Surrogate-model predictions (not simulated directly).

With ML-r²SCAN, we obtain for Ac4Hf4NpSb3O24 (Cm) a predicted least direct gap with spin-orbit coupling of 1.25 eV.